A fitted model's guesses for real and hypothetical materials (not calculations).

crystal & space group & theory & estimated electronic band gap [eV] \\
\hline
orthorhombic Sr$_{5}$Hf$_{2}$N$_{6}$ (strontium hafnium nitride) & P2$_{1}$2$_{1}$2$_{1}$ & ML-G0W0 with spin-orbit coupling & 2.86 \\